ML-r²SCAN+rVV10 gives a CaAg (001)/ScAl3N4 (010) [wurtzite (11-20)] stack (remark: this method failed a lab check) a work of separation of 1.31 J/m².
ML-r²SCAN+rVV10 gives a VNi3 (101)/t-HfO2 (100) stack, lattice match 3 (remark: this method failed a lab check) a work of separation of 2.66 J/m².
ML-r²SCAN+rVV10 predicts that a Ti3Al (20-21)/La2TiO5 (100) stack, lattice match 2 (remark: this method failed a lab check) has a work of separation of 2.11 J/m².
ML-r²SCAN+rVV10 gives a MoC (10-10)/ScSb (100) stack (remark: this method failed a lab check) a work of separation of 2.13 J/m².
ML-r²SCAN+rVV10 gives R-3 ZnPdF6(0001) on Fd-3m Si(110), fit 2 (remark: this method failed a lab check) a work of separation of 4.56 J/m².
ML-r²SCAN+rVV10 predicts that a Rb2TeCl6 (111)/ScTaO4 (010) stack (remark: this method failed a lab check) has a work of separation of 0.39 J/m².
ML-r²SCAN+rVV10 gives a Nb21S8 (100)/La2SiO5 (10-1) stack (remark: this method failed a lab check) a work of separation of 1.46 J/m².
ML-r²SCAN+rVV10 gives Fm-3m AgCl(100) on P63/mmc LiO(11-20), fit 3 (remark: this method failed a lab check) a work of separation of 0.68 J/m².
ML-r²SCAN+rVV10 predicts that a CsS (101)/Si (110) stack, lattice match 4 (remark: this method failed a lab check) has a work of separation of 0.68 J/m².
ML-r²SCAN+rVV10 gives an AlN (0001)B/SrTiO3 (100) stack (remark: this method failed a lab check) a work of separation of 3.05 J/m².
ML-r²SCAN+rVV10 predicts that Fm-3m ZrO2(111) on P63/mmc MnBi(10-10), fit 2 (remark: this method failed a lab check) has a work of separation of 0.44 J/m².
ML-r²SCAN+rVV10 gives a TiSi2 (111) (Fddd)/CdF2 (111) stack (remark: this method failed a lab check) a work of separation of 0.74 J/m².
ML-r²SCAN+rVV10 predicts that Pm-3m HoHg(100) on I41/amd Sn(100) (remark: this method failed a lab check) has a work of separation of 2.53 J/m².
ML-r²SCAN+rVV10 gives a t-ZrO2 (001)/Ta2AlC (0001) stack (remark: this method failed a lab check) a work of separation of 3.07 J/m².
ML-r²SCAN+rVV10 predicts that Fm-3m YB12(100) on P4/mmm TiAl(101) (remark: this method failed a lab check) has a work of separation of 4.36 J/m².
ML-r²SCAN+rVV10 predicts that F-43m GaSb(110) on P-3m1 SrZn2As2(0001) (remark: this method failed a lab check) has a work of separation of 0.60 J/m².
ML-r²SCAN+rVV10 gives an Ag (111)/IrGe (001) stack (remark: this method failed a lab check) a work of separation of 2.14 J/m².
ML-r²SCAN+rVV10 predicts that a RuP2 (010)/SrMg2N2 (10-11) stack, lattice match 3 (remark: this method failed a lab check) has a work of separation of 0.80 J/m².
ML-r²SCAN+rVV10 gives P3221 SiO2(01-11) on Cmce KO(111), fit 2 (remark: this method failed a lab check) a work of separation of 0.66 J/m².
ML-r²SCAN+rVV10 gives a NiMnSb (100)/Si (110) stack, lattice match 2 (remark: this method failed a lab check) a work of separation of 2.97 J/m².
ML-r²SCAN+rVV10 gives a ScNi2 (110)/SrHfO3 (010) stack, lattice match 4 (remark: this method failed a lab check) a work of separation of 2.19 J/m².
ML-r²SCAN+rVV10 predicts that a TbN (100)/CdTe (100) stack (remark: this method failed a lab check) has a work of separation of 0.73 J/m².
ML-r²SCAN+rVV10 predicts that a Zr5Te6 (11-20)/Cu (111) stack (remark: this method failed a lab check) has a work of separation of 1.91 J/m².
ML-r²SCAN+rVV10 gives an InBi (102)/CoSi2 (111) stack (remark: this method failed a lab check) a work of separation of 1.33 J/m².